Properties predicted by machine learning for real and hypothetical materials (not first-principles results):

[an ML model of a dielectric-dependent hybrid + spin-orbit coupling] SrxCa1−xSnO3 (x = 0.5)/NaNbO3 heterostructure on a (001) La0.5Y0.5Ga0.5Sc0.5O3 substrate (remark: this method failed a lab check): ΔEv (first layer relative to the second layer) = -0.6 eV
[an ML model of a dielectric-dependent hybrid + spin-orbit coupling] β-(AlxGa1−x)2O3 (x = 0.375)/β-(AlxGa1−x)2O3 (x = 0.75) heterostructure on a (010) β-Ga2O3 substrate (remark: this method failed a lab check): ΔEv (first layer relative to the second layer) = 0.2 eV